Estimates from a network trained on simulations for real and hypothetical materials (not first-principles results).

ML-DFT (r2SCAN) run on GaTi4Ge2AsO16 (001) surface [Pmma] finished: surface energy σ = 0.86 J m-2
ML-DFT (r2SCAN) run on NaCuTe (001) surface [P4/nmm] finished: surface energy σ = 0.21 J m-2